Crystal, Method, Remark, ΔEc (second layer relative to the first layer) [eV]
interface of K₀.₅Na₀.₅TaO₃ with LaAl₀.₇₅Sc₀.₂₅O₃ on SrTiO₃(001), an ML model of a dielectric-dependent hybrid with spin–orbit coupling, this method failed a lab check, 2.27